A fitted model's guesses for possibly hypothetical materials (not calculations):

When U3Fe8Si3Pt4 in Cm is calculated with ML-r²SCAN, the universal anisotropy index is 0.59.
When Y4Sb2InS in P2/m is calculated with ML-r²SCAN+rVV10, the universal anisotropy index is 1.44.
We ran ML-r²SCAN on Ta3Nb4Mo4 in C2/m and found that its universal anisotropy index is 0.83.
When LaCaZn in I4mm is calculated with ML-r²SCAN, the universal anisotropy index is 0.36.
When Zn4Po3Se in R3m is calculated with ML-r²SCAN+rVV10, the universal anisotropy index is 0.53.
When LaRhAu4Ge2 in P4/mmm is calculated with ML-r²SCAN, the universal anisotropy index is 1.63.
We ran ML-r²SCAN+rVV10 on Sr2MgBi2 in Cmc21 and found that its universal anisotropy index is 1.06.
We ran ML-r²SCAN+rVV10 on C8H12Cd2O11 in P-1 and found that its universal anisotropy index is 2.45.
We ran ML-r²SCAN on YPdZnGa2 in I-4m2 and found that its universal anisotropy index is 0.32.
We ran ML-r²SCAN on Y10C3Bi4 in P2/c and found that its universal anisotropy index is 0.38.
We ran ML-r²SCAN on RhNi2In2Bi2 in C2/m and found that its universal anisotropy index is 0.95.
We ran ML-r²SCAN on Fe2MoRh6Se3 in Amm2 and found that its universal anisotropy index is 0.86.
We ran ML-r²SCAN on Mg2O2F3 in C2/c and found that its universal anisotropy index is 1.29.
When Zn2Mg in I4/mmm is calculated with ML-r²SCAN, the universal anisotropy index is 12.8.
When Mn2TiAl in F-43m is calculated with ML-r²SCAN, the universal anisotropy index is 2.36.
When Hf5AlPb3 in P63/mcm is calculated with ML-r²SCAN, the universal anisotropy index is 0.052.